These calculated values have been blurred a little, so none is exact.

The approximate DFT-r2SCAN result for the transition level ε(3-/2-) measured from the VBM of carbon substituting for oxygen adjacent to lanthanum substituting for hafnium in monoclinic hafnium oxide (P2_1/c, monoclinic) is about 2.44 eV.
For a system consisting of boron substituting for magnesium adjacent to the magnesium vacancy in periclase (magnesium oxide), the approximate DFT-r2SCAN transition level ε(-/0) measured from the VBM is about 0.12 eV.
Based on approximate PBE0, the transition level ε(2-/-) measured from the VBM for carbon substituting for oxygen adjacent to strontium substituting for hafnium in ferroelectric orthorhombic hafnium oxide is estimated at about 4.2 eV.
In this work, the transition level ε(2+/3+) measured from the VBM for indium substituting for zinc adjacent to tin substituting for zinc in B4 zinc oxide at the approximate DFT-r2SCAN level is 0.75 eV.
For calcium substituting for lanthanum adjacent to nitrogen substituting for oxygen in rhombohedral lanthanum aluminate, we find the approximate DFT-HSE06 transition level ε(2-/-) measured from the VBM to be about 1.93 eV.
Q: What is the approximate DFT-HSE06 transition level ε(0/+) measured from the VBM for As on N's site next to Li on Ga's site in wurtzite GaN (P63mc) (remark: As_N–Li_Ga can rearrange into a lower defect)? A: 0.63 eV.
[approximate DFT-HSE06] The transition level ε(4+/6+) measured from the VBM for sulfur substituting for oxygen adjacent to sulfur substituting for oxygen in monoclinic hafnium oxide (remark: S_O–S_O(+6) may not be converged; the host may rearrange around S_O–S_O(+6); a level of S_O–S_O may be missing) is about 1.6 eV.
The approximate PBE0 result for the transition level ε(2-/-) measured from the VBM of nitrogen substituting for oxygen adjacent to niobium substituting for zirconium in baddeleyite (zirconia) is about 5.61 eV.
As for Al on Hf's site next to Si on Hf's site in monoclinic HfO2 (P21/c) (remark: the host may rearrange around Al_Hf–Si_Hf(+1); the host may rearrange around Al_Hf–Si_Hf(+2)), the transition level ε(+/2+) measured from the VBM with approximate DFT-HSE06 comes out at about -0.32 eV.
Within approximate PBE0, the transition level ε(0/+) measured from the VBM for nitrogen substituting for oxygen adjacent to silicon substituting for scandium in C-type scandium oxide comes to 2.37 eV.
Note that the approximate DFT-HSE06 transition level ε(2-/-) measured from the VBM for the molybdenum vacancy in 2H-molybdenum disulfide is about 0.72 eV.
The value we adopt for the approximate DFT-r2SCAN transition level ε(0/+) measured from the VBM of carbon substituting for nitrogen adjacent to gallium substituting for aluminum in wurtzite aluminum nitride is about 0.5 eV.
In the case of the calcium vacancy adjacent to interstitial hydrogen in calcium fluoride (Fm-3m, cubic), the transition level ε(-/0) measured from the VBM from approximate PBE0 is 1.9 eV.
